At the ML-r2SCAN+rVV10 level, orthorhombic SnMo$_{2}$PbAu$_{4}$S$_{12}$ (space group Imm2, No. 44) shows a m$_{h}$* of 1.24 m0.

At the ML-r2SCAN, averaged at 300 K, over all directions level, tetragonal C$_{15}$H$_{16}$N$_{2}$O (space group P4$_{1}$2$_{1}$2, No. 92) shows a direction-averaged hole mass of 10.4 m0.

At the ML-r2SCAN+rVV10 level, La2WO5(O2) (space group I4/mcm) shows a m$_{h}$* of 2.83 m0.

According to ML-r²SCAN, monoclinic CaTeO$_{4}$ (space group P2$_{1}$/c, No. 14) has a m$_{h}$* of 3.22 m0.

According to ML-r²SCAN, Mn2GeO5 (space group Cmcm) has a m$_{h}$* of 2.05 m0.

At the ML-r2SCAN+U+rVV10 level, Cs8Na4In3FeCl24 (space group P4/mbm) shows a m$_{h}$* of 4.0 m0.

At the ML-r²SCAN level, Mg6Si2Te9O28 (space group P-1) shows a m$_{h}$* of 4.7 m0.

At the ML-r2SCAN+rVV10 level, C12H16I2O2 (space group P21/c) shows a m$_{h}$* of 4.8 m0.

At the ML-r²SCAN level, tetragonal AgMnO$_{4}$ (space group I4$_{1}$/a, No. 88) shows a m$_{h}$* of 3.05 m0.

According to ML-r²SCAN, rhombohedral La$_{3}$SnO$_{6}$ (space group R3, No. 146) has a m$_{h}$* of 5.9 m0.

According to ML-r2SCAN+rVV10, trigonal Ta$_{3}$SIBr$_{6}$ (space group P3m1, No. 156) has a m$_{h}$* of 7.5 m0.

At the ML-r2SCAN+rVV10 level, monoclinic Sr$_{2}$Ca$_{2}$As$_{3}$ (space group C2/m, No. 12) shows a m$_{h}$* of 1.12 m0.

At the ML-r2SCAN+rVV10 level, tetragonal Hf$_{9}$Si$_{7}$BiBTeO$_{35}$ (space group P$\bar{4}$2m, No. 111) shows a m$_{h}$* of 6.0 m0.

According to ML-HSE06 with spin-orbit coupling where it matters, averaged at 300 K, over all directions, orthorhombic PbIn$_{2}$O$_{4}$ (space group Pnma, No. 62) (carriers: holes) has an average hole effective mass (HSE06) of 1.90 m0.

According to ML-r2SCAN+U+rVV10, cubic Rb$_{2}$NaCrBr$_{6}$ (space group Fm$\bar{3}$m, No. 225) has a m$_{h}$* of 1.84 m0.

According to an ML model of a calculation of effective masses (r2SCAN on HSE06's structure, without spin-orbit coupling), hexagonal ordered Ba$_{0.5}$Sr$_{0.5}$Al$_{4}$O$_{7}$ (space group P$\bar{6}$m2, No. 187) has a direction-averaged hole mass of 2.60 m0.

At the ML-r2SCAN+U+rVV10 level, ScCl3 (space group C2/c) shows a m$_{h}$* of 2.36 m0.

According to ML-r2SCAN+U, Ba3Cr2WO9 (space group P63/mmc) has a m$_{h}$* of 7.7 m0.

According to ML-HSE06 with spin-orbit coupling where it matters, averaged at 300 K, over all directions, orthorhombic ZrTaN$_{3}$ (space group Pba2, No. 32) has an average hole effective mass (HSE06) of 0.85 m0.

At the ML-r2SCAN+U level, Ga5O12 (space group P21/c) shows a m$_{h}$* of 9.8 m0.

According to ML-r2SCAN+U, trigonal FrCrW$_{2}$O$_{8}$ (space group P$\bar{3}$m1, No. 164) has a m$_{h}$* of 5.9 m0.

At the ML-r2SCAN+rVV10 level, trigonal Cs$_{2}$AgLuCl$_{6}$ (space group P3c1, No. 158) shows a m$_{h}$* of 2.15 m0.

According to ML-r²SCAN, CsK(NH2)2 (space group P3221) has a m$_{h}$* of 5.1 m0.

According to ML-r2SCAN+U, trigonal YGeIrO$_{6}$ (space group P$\bar{3}$1c, No. 163) has a m$_{h}$* of 4.0 m0.